Estimates, from a fitted model

For each compound: ML-estimated elastic constant C12 [GPa]; ML-estimated atomic volume [Å³ per atom]; ML-estimated Debye temperature θ_D [K]; ML-estimated formation energy [eV per atom]
Al0.8Ni0.3792Pt5.9408W0.88 215 14.66 272 -0.40
YbNa3Nb3P3O18 36.6 12.70 446 -2.83
Nb0.909B1.95P0.05 118 8.98 856 -0.73
Ag0.5Na2.5GdCl6 17.9 25.0 212 -2.15
cubic Ga2Cu3Ge3O12 (Ia-3d) 108 10.46 532 -1.71
Fe0.235In0.705O 99 14.23 341 -1.63
Be1.5S0.5C 63 9.38 967 -0.45
Ca(AgO)2 (P-3m1) 61 15.02 260 -1.41
HfCoGe 95 15.15 351 -0.71
AgBiCl6K2 21.3 29.3 169 -1.45
As0.68Pt0.32 (Im-3m) 71 17.74 367 -0.59
Cl9Ru2Tl3 15.1 25.8 141 -0.95
Tl3SnCl5 13.3 29.6 135 -1.08
Sm3NbAl12Ga12Co3 57 17.13 357 -0.42
Ca2Ge3Mg2Mn2 21.8 20.6 344 -0.46
In0.6SbGa0.4 34.5 31.8 224 -0.16
Tm2Te 41.2 27.5 199 -1.05
SrLiGaI2Br4 11.2 32.9 144 -1.52
BaCsF3 23.2 23.5 220 -3.64
cubic Rh0.02Ne0.98 (Fm-3m) 1.44 18.61 94.0 -1.51
LuTi3N5 144 10.69 626 -1.72
Mg0.92Mn0.08O2H2 44.9 8.17 568 -1.85
Sr0.9Eu0.1 10.9 54.2 132 -0.04
MoScFe 108 16.05 352 -0.15